Please note that all values here are machine-learned estimates of the indicated method's results, not actual calculations or measurements. Some random noise has been added.

Applied to Sb(0001) deposited over Ti at 0.75 monolayer coverage on cubic perovskite-type KMgF3(110) (remark: this method failed a lab check: a work of adhesion's change between two substrates), ML-estimated r²SCAN+rVV10 gives the relaxed interfacial work of separation as about 0.28 J/m².
For the relaxed work of separation of a film of Ir(111) on rock salt-type KCl(001) with H at a coverage of 0.87 ML at the interface (remark: not checked against measurements), ML-estimated r²SCAN yields 0.1 J/m².
Within the ML-estimated r²SCAN approximation, the relaxed adhesion energy (work per area to split the interface, minimized over which surface keeps the impurity) for CoAl(110) bonded to WSi-ended W5Si3-type W5Si3(110) with P at a coverage of 0.58 ML in between (remark: not checked against measurements) takes the value about 2.20 J/m².
According to ML-estimated r²SCAN+rVV10, the work of adhesion (energy per area to part the interface into relaxed surfaces, leaving the impurity where the energy is lower) for an overlayer of Li(110) on TaN-ended ε-Fe2N-type Ta2N(-12-11) with 3.9 atoms/nm² of F at the buried interface (remark: this method has passed no lab check, and failed one on pairs that react) equals about 1.9 J/m².
For the V(110)/rhombohedral perovskite-type LaAlO3(11-20) boundary decorated with F at 0.17 monolayer coverage (remark: not checked against measurements), the work of separation (relaxed, with the impurity staying on whichever surface gives the lower energy) expected from ML-estimated r²SCAN is about 1.93 J/m².
For Au(001)/lithium niobate-type LiTaO3(10-10) with B impurities at 2.8e14 cm⁻² between film and substrate (remark: this method failed a lab check: a work of adhesion's change between two substrates), the interfacial work of separation (both surfaces relaxed, impurity retained by the one that binds it more strongly) expected from ML-estimated r²SCAN+rVV10 is 1.03 J/m².
The ML-estimated r²SCAN prediction for the film-substrate work of separation (including relaxation, with the impurity remaining on the surface where it is more stable) of an overlayer of Mo(110) on N-ended ε-Fe2N-type Ta2N(11-21) with 7.8 atoms of N per square nanometre at the buried interface (remark: not checked against measurements) is about 2.9 J/m².
[ML-estimated r²SCAN] The relaxed separation energy per unit area for a film of CoAl(110) on Ta-ended TaN(10-11) (tungsten carbide type) with 1.3e15 O atoms per square centimetre at the interface (remark: not checked against measurements) is about 1.6 J/m².
With ML-estimated r²SCAN, the work of separation (relaxed, with the impurity staying on whichever surface gives the lower energy) for the Al3Sc(111)-on-WSi-ended W5Si3-type W5Si3(110) interface carrying 9.0e14 atoms/cm² of Cl (remark: not checked against measurements) is 0.3 J/m².
System: Pb(001) deposited over O at 1/3 monolayer coverage on X2 oxyorthosilicate-type Y2SiO5(001) (remark: not checked against measurements); functional: ML-estimated r²SCAN; relaxed interfacial work of separation: 1.0 J/m².
ML-estimated r²SCAN+rVV10 | the Ta(110)/Sr-ended orthorhombic perovskite-type SrHfO3(101) stack with an amount of Mg equivalent to 1 ML between the layers (remark: this method failed a lab check: a work of adhesion's change between two substrates) | relaxed work of adhesion | 1.06 J/m²
In the ML-estimated r²SCAN+rVV10 description of Au(111) in contact with ZrO2(110) (polar orthorhombic hafnia type) across an interface containing 8.1 atoms/nm² of P (remark: this method failed a lab check: a work of adhesion's change between two substrates), the work of separation (relaxed, with the impurity staying on whichever surface gives the lower energy) is 1.3 J/m².
For a system consisting of the Ir(001)/ruthenium diboride-type RuB2(110) interface with H at an areal density of 8.0 nm^-2 (remark: this method has passed no lab check, and failed one on pairs that react), the ML-estimated r²SCAN+rVV10 relaxed work of separation (cost per unit area of detaching the film, with the impurity on the more favourable face) is about 3.61 J/m².
For the Ag(001)/rock salt-type ZrN(001) interface after the addition of C at an areal density of 5.7 nm^-2 (remark: this method has passed no lab check, and failed one on pairs that react), we find the ML-estimated r²SCAN+rVV10 interfacial work of separation to be 1.7 J/m².
The ML-estimated r²SCAN+rVV10 result for the relaxed work of separation (impurity left on the energetically preferred surface) of a layer of Mo(110) on a substrate of Co-ended FeSi-type CoSi(111) with 9.0 B atoms per square nanometre sandwiched between them (remark: this method has passed no lab check, and failed one on pairs that react) is 4.70 J/m².
